ML-r²SCAN gives LaYMn2Ga4Ni4 in P-3m1 a magnetisation of 0.007 T.
ML-r²SCAN predicts that Ir5Nb in F-43m has a magnetisation of 0.028 T.